Estimated by a model fitted to DFT

According to surrogate r²SCAN+rVV10, P63/mcm Nb5N6(10-10) on R-3m LiPb(11-20) has an interfacial work of separation of 2.17 J/m².
At the surrogate r²SCAN+rVV10 level, the Rh(001)/CaZrO₃(001) (orthorhombic perovskite type) interface (remark: this method failed a lab check: a work of adhesion's change between two substrates) shows an interfacial work of separation of 1.69 J/m².